Output of a DFT surrogate for real and hypothetical materials:

Co₇₂Si₁₆B₁₂ amorphous alloy / ML-r2SCAN (remark: a learned potential made the glass) / mass density ρ_m: 7.82 g/cc
SrSn₂SeS₂ (space group Immm) / ML-r²SCAN+rVV10 / bulk modulus: 53 GPa
SrIn (space group Cmcm) / ML-r2SCAN / intrinsic resistivity at 300 K: 44.1 μΩ cm
a-SiO₂-CaO-SrO-Al₂O₃ (molar ratio 63.5:16.9:13.8:5.8) / ML-r²SCAN+rVV10 (remark: a learned potential made the glass) / formation energy per atom: -3.15 eV atom⁻¹
BaMg₂Cd₄ (space group Pnma) / ML-r2SCAN / intrinsic resistivity at 300 K: 35.3 μΩ cm
La₈Te₉S₃ (space group P6₃mc), (21-30) facet / ML-r²SCAN+rVV10 / E_surf: 0.69 J/m2
film of orthorhombic NiSi(011) on trigonal SrMg₂N₂(0001) / ML-r²SCAN+rVV10 (remark: this method failed a lab check) / ideal work of separation: 1.99 J/m2
Cs₂AgRuCl₆ (space group Fm-3m) / ML-r²SCAN+rVV10 / CBM effective mass: 4.3 m₀
Sc₅Co₂Bi (space group P4/mmm) / ML-HSE06 / estimated VBM–CBM gap: 0.00 eV
Rb₃MnH₅ (space group I4/mcm), (001) facet / ML-r2SCAN / ionization potential (IP): 3.53 eV
Cu2InGaO4 (space group P-3m1) / ML-r²SCAN+U / G: 45.0 GPa
Na₂Ga₂SiS₆ (space group Fdd2) / ML-HSE06 / estimated VBM–CBM gap: 4.10 eV